Re in Cu at 450 K by ML-r²SCAN → free energy of segregation to grain boundaries -0.27 eV
Rh(Bi) alloy at 750 K by ML-r²SCAN → free energy of segregation to grain boundaries -0.92 eV
Te in Ni at 650 K by ML-r²SCAN → free energy of segregation to grain boundaries -0.93 eV
Mo(Co) alloy at 400 K by ML-r²SCAN → free energy of segregation to grain boundaries -1.09 eV
Al(Mn) alloy at 650 K by ML-r²SCAN → free energy of segregation to grain boundaries -0.09 eV
W(Li) alloy at 900 K by ML-r²SCAN → free energy of segregation to grain boundaries -0.80 eV
Te in Pt at 750 K by ML-r²SCAN → free energy of segregation to grain boundaries -0.72 eV
Ir(La) alloy at 800 K by ML-r²SCAN → free energy of segregation to grain boundaries -2.19 eV
Cu(Ge) alloy at 900 K by ML-r²SCAN → free energy of segregation to grain boundaries -0.37 eV
Ta(F) alloy at 400 K by ML-r²SCAN → free energy of segregation to grain boundaries -1.49 eV
W(Tl) alloy at 700 K by ML-r²SCAN → free energy of segregation to grain boundaries -1.87 eV
Rh(I) alloy at 450 K by ML-r²SCAN → free energy of segregation to grain boundaries -1.35 eV
Cu(Ti) alloy at 500 K by ML-r²SCAN → free energy of segregation to grain boundaries -0.45 eV
N in Cu at 400 K by ML-r²SCAN → free energy of segregation to grain boundaries -0.68 eV
Ni(K) alloy at 500 K by ML-r²SCAN → free energy of segregation to grain boundaries -2.02 eV
Pd in Al at 550 K by ML-r²SCAN → free energy of segregation to grain boundaries -0.38 eV
Au(Sn) alloy at 650 K by ML-r²SCAN → free energy of segregation to grain boundaries -0.33 eV
Cu(O) alloy at 700 K by ML-r²SCAN → free energy of segregation to grain boundaries -0.82 eV
Ru(Tc) alloy at 500 K by ML-r²SCAN → free energy of segregation to grain boundaries -0.09 eV
Mn impurity in HCP Co at T = 400 K by ML-r²SCAN → free energy of segregation to grain boundaries -0.23 eV
S impurity in HCP Co at T = 750 K by ML-r²SCAN → free energy of segregation to grain boundaries -0.93 eV
Al(O) alloy at 800 K by ML-r²SCAN → free energy of segregation to grain boundaries -0.30 eV
Ni in Ru at 800 K by ML-r²SCAN → free energy of segregation to grain boundaries -0.38 eV
Cu(Be) alloy at 900 K by ML-r²SCAN → free energy of segregation to grain boundaries -0.39 eV
Li in Pt at 600 K by ML-r²SCAN → free energy of segregation to grain boundaries 0.02 eV
Pt(Br) alloy at 600 K by ML-r²SCAN → free energy of segregation to grain boundaries -0.99 eV
Mo(Bi) alloy at 600 K by ML-r²SCAN → free energy of segregation to grain boundaries -1.64 eV
Ru(Ba) alloy at 400 K by ML-r²SCAN → free energy of segregation to grain boundaries -1.95 eV
Zr in Ru at 400 K by ML-r²SCAN → free energy of segregation to grain boundaries -0.68 eV
Cr impurity in HCP Co at T = 400 K by ML-r²SCAN → free energy of segregation to grain boundaries -0.19 eV
Mo(Br) alloy at 750 K by ML-r²SCAN → free energy of segregation to grain boundaries -1.72 eV